Predictions of a model fitted to DFT for possibly hypothetical materials (not first-principles results)

## LaZnAu2Co2 (P-3m1)
ML-r²SCAN results
interband part of Im ε(ω) at a photon energy of 1 eV: 40

## ScNbRu2 (Fm-3m)
ML-r²SCAN results
elastic constant C44: 81 GPa

## Pb2ZnMoO6 (R3)
ML-HSE results
electronic polarisability: 20 Å³ per formula unit

## Y2WO5 (Pnma)
ML-r2SCAN+U results
average phonon frequency ⟨ω⟩: 346 cm^-1

## Sr2Au4Al3Sb (P-4m2)
ML-r²SCAN results
CIE L*: 83

## Ti7V14N3 (Pm-3)
ML-r²SCAN results
volume per atom: 13 Å³ per atom

## Mn3Ti2O10 (C2/m)
ML-r2SCAN+rVV10 results
net magnetization: 0.00 T

## Co2AgSi4Al (R-3m)
ML-r²SCAN results
reflectance dip wavelength: 489 nm

## C24H20GaCl4P (I-4)
ML-r2SCAN+rVV10 results
electron DOS effective mass: 5 m₀

## HoHf2Ir2 (Fm-3m)
ML-r²SCAN results
Young's modulus of elasticity: 104 GPa

## Rb6Ce2Bi4AsS14 (C2/c)
ML-r2SCAN+rVV10 shifted to the HSE06 gap results
absorption coefficient at 589 nm from direct transitions: 4 per μm

## RbTaO(SeO3)2 (Cmcm)
ML-r2SCAN+rVV10 results
predicted hydrostatic deformation potential of the lowest direct gap (dE/d ln V): 0.5 eV